Crystal, Functional, Result
Fm-3m LiF(100) on F-43m InP(100), ML-r2SCAN+rVV10 with HSE06 band edges, VBO (LiF relative to InP) -5.3 eV
P-6m2 GaSe(0001) on Fd-3m ZnGa2O4(100), ML-r2SCAN+rVV10 with HSE06 band edges, VBO (GaSe relative to ZnGa2O4) 3.1 eV
NaMgAs (001) [P4/nmm] deposited on MgO (100) [Fm-3m], ML-r2SCAN+rVV10 with HSE06 band edges, VBO (NaMgAs relative to MgO) 2.8 eV
Rb2O (110) [Fm-3m] deposited on CdS (110) [F-43m], ML-r2SCAN+rVV10 with HSE06 band edges, VBO (Rb2O relative to CdS) 1.1 eV